Sc3La2 (space group No. 64) was studied in ML-DFT (r2SCAN), where its reflectance at 550 nm equals 64.7 %.
Within ML-DFT (r2SCAN), Au16PdGa12In3Ba2K6 (space group No. 115) is found to have a reflectance at 550 nm of 62.9 %.
Within ML-DFT (r2SCAN), Ni4NbZr2Ge9 (space group No. 164) is found to have a reflectance at 550 nm of 55.2 %.
YRhAl (space group Pnma) was studied in ML-DFT (r2SCAN), where its reflectance at 550 nm equals 52.8 %.
Within ML-DFT (r2SCAN), RhZn5Be4 (space group P4/mmm) is found to have a reflectance at 550 nm of 59.3 %.
Within ML-DFT (r2SCAN), Al6Cu4Y (space group No. 187) is found to have a reflectance at 550 nm of 63.5 %.
PtAu2Pd4 (space group No. 139) was studied in ML-DFT (r2SCAN), where its reflectance at 550 nm equals 66.1 %.
Within ML-DFT (r2SCAN), AlPtSr (space group No. 62) is found to have a reflectance at 550 nm of 52.3 %.